Surrogate-model predictions

[ML-predicted HSE06] wurtzite GaN, substitutional Ni on the Ga site immediately neighbouring one N atom in an interstitial position: defect-pair binding energy for Ni_Ga(0) + N_i(+2) → Ni_Ga–N_i(+2) = 1.68 eV